According to ML-r2SCAN+rVV10, amorphous As4S27Te69 (remark: a learned potential made the glass) has a density of 5.00 g/cm³.
According to ML-r2SCAN with HSE06 band edges, Fe on Ti's site in AsTiSiO5 (space group C2/c) (remark: further charges may be stable) has a (0/1-) thermodynamic transition level above the valence band edge of 1.45 eV.
At the ML-r²SCAN level, CuGaSc8Zn2Zr4 (space group P1, triclinic) shows an ωp of 1.83 eV.
At the ML-r²SCAN level, the interface between Y3Pt and amorphous HfO2, with 7 interfacial O atoms per nm² (remark: a learned potential made the glass; this method failed a lab check) shows an EWF of 3.34 eV.